Estimated by a model fitted to DFT

formula & method & remark & result \\
\hline
Pm-3m ThRh3(110) on I-42d ZnSnP2(110) & surrogate r2SCAN+rVV10 & this method failed a lab check: work of separation & ideal work of separation (W_sep) 3.89 J m-2 \\
C2/m TaAs2(20-1) on P41212 Ti5Si4(001) & surrogate r2SCAN+rVV10 & - & ideal work of separation (W_sep) 2.66 J m-2 \\
CuAu(101)/Si-terminated Mo₅Si₃(110) interface & surrogate r2SCAN+rVV10 & this method has passed no lab check, and failed one on pairs that react & separation work 2.55 J m-2 \\
CoAl(110)/NaF(001) interface & surrogate r2SCAN+rVV10 & this method failed a lab check: a work of adhesion's change between two substrates & separation work 0.37 J m-2 \\
Ti(0001)/baddeleyite-structured ZrO₂(111) interface & surrogate r2SCAN+rVV10 & this method failed a lab check: a work of adhesion's change between two substrates & separation work 2.8 J m-2 \\
CaZn₂P₂(0001) (P-3m1) on top of BaSnO₃(100) (Pm-3m) & surrogate r2SCAN+rVV10 & - & ideal work of separation (W_sep) 1 J m-2 \\
TiTc(110) (Pm-3m) on top of KLaTe₂(01-12) (R-3m) & surrogate r2SCAN+rVV10 & this method failed a lab check: work of separation & ideal work of separation (W_sep) 1.29 J m-2 \\
Ir₃Si(101) (I4/mcm) on top of InS(010) (Pnnm) & surrogate r2SCAN+rVV10 & this method failed a lab check: work of separation & ideal work of separation (W_sep) 2.24 J m-2 \\